Machine-learning estimates, not calculations

According to ML-predicted HSE06, the Cl interstitial directly beside a single I atom replacing O in wurtzite ZnO has a pair binding energy for a Fermi level at the conduction band's bottom of -0.49 eV.

According to surrogate HSE06, Ga on Si's site next to Zn on Si's site in beta-Si3N4 in P63/m (remark: shallow levels aren't counted) has a ε(-2/-3) − E_V of 2.41 eV.